Machine-learning estimates, not calculations

crystal; space group; case; theory; remark; result
zircon-type ZrSiO4; -; complex of C at a Zr site and a Si vacancy; ML-HSE06; shallow levels aren't counted; thermodynamic -4/-5 level above the valence band 6.21 eV
rutile SnO2; -; Ga_Sn-Ni_i pair; surrogate HSE06; shallow levels aren't counted; transition level above valence band (+2/+1) 0.54 eV
2H-MoS2; P63/mmc; nearest-neighbour configuration of interstitial Cl and Ba at a site normally held by Mo; ML-predicted HSE06; shallow levels aren't counted; transition level above valence band (+1/0) 0.18 eV
Si2N2O; Cmc21; O on N's site next to interstitial N; ML-HSE06; shallow levels aren't counted; transition level above valence band (+1/0) 0.97 eV
HfZrO4; Pc; C substituting for Hf adjacent to one F atom in an interstitial position, an ordered alloy; ML-HSE06; shallow levels aren't counted; ε(+2/+1) above the valence band maximum 0.8 eV
MgO; Fm-3m; Li on Mg's site next to Te on O's site; ML-estimated HSE06; shallow levels aren't counted; thermodynamic charge transition level (+5/+3) from the valence band 0.27 eV
zinc-blende GaP; F-43m; extra C atom between lattice sites adjacent to C at a site normally held by P; ML-predicted HSE06; shallow levels aren't counted; +1/0 charge-state transition energy above the VBM 0.84 eV
CaF2; Fm-3m; one F atom in an interstitial position and Lu at a site normally held by Ca side by side; estimated HSE06; shallow levels aren't counted; -1/-2 level relative to the VBM 9.35 eV
Cu2O; Pn-3m; nearest-neighbor pair of a Mn_i interstitial and Al replacing a Cu atom; estimated HSE06; shallow levels aren't counted; position of the +3/+2 level above the VBM 0.07 eV
h-BN; -; complex of a single Mn interstitial and an interstitial H atom at nearest-neighbour separation; estimated HSE06; shallow levels aren't counted; +3/+1 level relative to the VBM 0.31 eV
zinc-blende InP; -; S on P's site next to interstitial Cl; ML-estimated HSE06; shallow levels aren't counted; +2/0 level, VBM-referenced 0.46 eV
zinc-blende ZnS; F-43m; Na on Zn's site next to Se on S's site; ML-predicted HSE06; shallow levels aren't counted; transition level for 0/-1 relative to the VBM 0.91 eV
wurtzite ZnO; -; one N atom in an interstitial position as a nearest neighbour of the I_O substitutional defect; estimated HSE06; shallow levels aren't counted; thermodynamic charge transition level (+1/0) from the valence band 1.21 eV
monoclinic HfO2; -; Al in place of one Hf atom paired with a Sr_Hf substitution; ML-HSE06; shallow levels aren't counted; 0/-1 ionization level above the VBM 0.8 eV
wurtzite AlN; P63mc; Hf on Al's site next to P on Al's site; ML-HSE06; shallow levels aren't counted; transition level above valence band (+1/-1) 4.4 eV
zinc-blende GaAs; -; Cl_As substitutional defect adjacent to the Fe_i defect; surrogate HSE06; shallow levels aren't counted; transition level above valence band (+2/+1) 0.85 eV
silicon; -; Mg at a Si site paired with Pt substituting for Si; estimated HSE06; shallow levels aren't counted; E(0/-1) − E_VBM 0.9 eV
α-Al2O3; -; Sc_Al-Zr_Al pair; ML-predicted HSE06; shallow levels aren't counted; (-1/-2) level measured from the valence band maximum 7.62 eV
4H-SiC; -; one Ga atom in place of a host C atom in the first coordination shell of an extra N atom between lattice sites; surrogate HSE06; shallow levels aren't counted; E(+2/+1) − E_VBM 0.6 eV
InGaZnO4; P2/m; substitutional Ba on the Zn sublattice paired with Sn at an In site, an ordered alloy; estimated HSE06; shallow levels aren't counted; thermodynamic +2/+1 level above the valence band 0.27 eV
bulk 2H-WSe2; -; F_Se-V_W pair; ML-estimated HSE06; shallow levels aren't counted; transition level for 0/-1 relative to the VBM 0.46 eV
rhombohedral LaAlO3; -; antimony in place of one lanthanum atom beside a Mg_La substitution; ML-estimated HSE06; shallow levels aren't counted; E(+1/-1) − E_VBM 3.25 eV
zinc-blende BAs; -; O on the As sublattice and a single C interstitial side by side; surrogate HSE06; shallow levels aren't counted; 0/-1 charge-state transition energy above the VBM 1.23 eV
β-silicon nitride; -; defect pair of an interstitial H atom and an interstitial vanadium atom; ML-predicted HSE06; shallow levels aren't counted; (+/0) charge transition level above the VBM 2.96 eV
wurtzite GaN; -; complex of a single Hf atom replacing Ga and a vacancy on the Ga sublattice at nearest-neighbour separation; surrogate HSE06; shallow levels aren't counted; location of ε(0/-1) above the valence band edge 1.38 eV
2H-WS2; -; first-neighbour pair formed by Sr occupying one W site and Mo occupying one W site; surrogate HSE06; shallow levels aren't counted; transition level for 0/-1 relative to the VBM 0.43 eV
ZnTe; F-43m; C atom occupying a Te site next to a P_Te substitution; ML-estimated HSE06; shallow levels aren't counted; ε(-1/-3) above the valence band maximum 0.68 eV
monoclinic ZrO2; P21/c; extra Mn atom between lattice sites as a nearest neighbour of a single Be interstitial; ML-estimated HSE06; shallow levels aren't counted; transition level for +6/+5 relative to the VBM 0.99 eV
cubic Y2O3; -; Ge_Y-Ti_Y pair; ML-HSE06; shallow levels aren't counted; E(+3/+2) − E_VBM 0.14 eV
wurtzite BeO; -; Hf_Be-S_O pair; ML-predicted HSE06; shallow levels aren't counted; -2/-4 ionization level above the VBM 9.37 eV
hexagonal La2O3; -; vacancy left by a missing O atom in the first coordination shell of one Re atom in place of a host La atom; surrogate HSE06; shallow levels aren't counted; transition level above valence band (-3/-4) 4.95 eV
anatase TiO2; -; Sr-on-Ti substitution directly beside an interstitial N atom; ML-estimated HSE06; shallow levels aren't counted; ε(+3/0) − E_V 1.8 eV